Formula, Space group, Theory, Result
La5BiSb4, R-3m, ML-r²SCAN+rVV10, elastic stiffness C13 43 GPa
Tb2FeCo3, R-3m, ML-r²SCAN, color coordinate L* 81.0